Formula & Space group & Functional & C66 [GPa] \\
\hline
CdMgSe$_{2}$ & P$\bar{4}$m2 & ML-r²SCAN+rVV10 & 9.5 \\
Sc2CuTeRhPbS4 & P21 & ML-DFT-r2SCAN & 35.1 \\
Sr2CaBaS4 & P2/m & ML-r²SCAN+rVV10 & 32.8 \\
Sc2AuGa2 & P4/mbm & ML-DFT-r2SCAN & 67.4 \\
Cu$_{9}$Ir$_{3}$La$_{2}$ & Cmcm & ML-DFT-r2SCAN & 47.6 \\
Ga$_{8}$Pd$_{4}$Ba & I4/mmm & ML-DFT-r2SCAN & 42.3 \\
Zn2SiTe3Se & Cmcm & ML-r²SCAN+rVV10 and r²SCAN & 17.2 \\
C11H15BF2 & P-1 & ML-r²SCAN+rVV10 & 6.5 \\
Ga$_{3}$Te$_{4}$Pd$_{15}$Au$_{2}$ & F$\bar{4}$3m & ML-DFT-r2SCAN & 37.5 \\
MgMn3Rh4 & Cm & ML-DFT-r2SCAN & 81.5 \\
In$_{2}$YSbO$_{7}$ & Imma & ML-r²SCAN+U & 88.6 \\
ZnLaSr$_{4}$ & P4/mmm & ML-DFT-r2SCAN & 11.5 \\